Calculated results with some random noise added

Calculations on a complex of Ni at an interstitial site and Ga on the Si sublattice at nearest-neighbour separation in diamond cubic Si (Fd-3m) with approximate HSE06 yield a pair binding energy (Ga_Si(-1) + Ni_i(0) → Ga_Si–Ni_i(-1)) of 0.35 eV. Calculations on Ga at a Si site beside B on the Ge site in zinc-blende SiGe (F-43m) (an ordered alloy) with approximate HSE06 yield a neutral-state association energy of -0.02 eV. With approximate HSE06, we obtain for C in place of one Al atom next to a Zn atom occupying an Al site in α-Al2O3 (remark: C_Al–Zn_Al(-6) has rearranged away from the named sites; the host may rearrange around C_Al–Zn_Al(-6); C_Al–Zn_Al(-6) may not be converged; the host may rearrange around C_Al(-3)) a binding energy of the pair in charge state -6 of 2.33 eV. Calculations on a complex of the N vacancy and Be occupying one Ga site at nearest-neighbour separation in wurtzite GaN with approximate HSE06 yield a binding energy, neutral complex from neutral partners of 3.7 eV. Calculations on a single Zn atom replacing Ga immediately neighbouring a vacancy on the In sublattice in CuAu-I ordered InGaAs2 (P-4m2) (an ordered alloy) with approximate HSE06 (remark: Zn_Ga–v_In(0) can rearrange into a lower defect; the host may rearrange around Zn_Ga–v_In(0); v_In can rearrange into a lower defect) yield a binding energy evaluated at the conduction band's bottom of -0.56 eV. Calculations on S substituting for O in β-Ga2O3 with approximate HSE06 (remark: S_O(+4) may not be converged; the host may rearrange around S_O(+4)) yield a transition level below conduction band (+4/+2) of 3.18 eV. With approximate HSE06, we obtain for a complex of a single Hf atom replacing Si and substitutional Hf on the Si site at nearest-neighbour separation in β-Si3N4 (P63/m) a binding energy of the complex formed via Hf_Si(-1) + Hf_Si(0) → Hf_Si–Hf_Si(-1) of 0.67 eV. Calculations on the first-neighbour pair formed by the V_O defect and one H atom in an interstitial position in zircon, ZrSiO4 with approximate HSE06 yield a fixed-charge binding energy for v_O(-1) + H_i(-1) → v_O–H_i(-2) of 0.85 eV. With approximate HSE06, we obtain for a complex of a H atom at an interstitial site and a H interstitial in tetragonal rutile SnO2 a Fermi-level-dependent binding energy at the valence band's top of -0.25 eV. With approximate HSE06, we obtain for the N_O substitutional defect adjacent to Ca at a site normally held by La in rhombohedral LaAlO3 a binding energy when E_F lies at the conduction band's bottom of -0.18 eV. Calculations on a Nb_Zr substitution beside a Mg_Zr substitution in monoclinic ZrO2 with approximate HSE06 yield an association energy for Mg_Zr(-2) + Nb_Zr(+1) → Mg_Zr–Nb_Zr(-1) of 0.91 eV. With approximate HSE06, we obtain for a complex of an O_P substitution and a Si atom occupying an In site in zinc-blende InP a fixed-charge binding energy (q = +2) of -0.06 eV. Calculations on a complex of a single H interstitial and Y on the Al sublattice at nearest-neighbour separation in wurtzite AlN (P63mc) with approximate HSE06 yield a complex binding energy, Y_Al(0) + H_i(+1) → Y_Al–H_i(+1) of 0.72 eV. With approximate HSE06, we obtain for a complex of a Si atom occupying a Ge site and a H interstitial in rutile GeO2 a binding energy in the neutral charge state of 0.37 eV. Calculations on mobile interstitial Sn in charge state +4 in HfO2 (Pca21) (polar orthorhombic) with approximate HSE06 (remark: r2SCAN's barrier changed by +0.41 eV from the smaller supercell to the larger, so it may not be converged in the cell's size) yield a migration barrier (along [0 0 1]) of 2.66 eV. With approximate HSE06, we obtain for the Be_Ga-Be_Ga pair in cubic GaAs a binding energy of the -2 complex of -0.65 eV.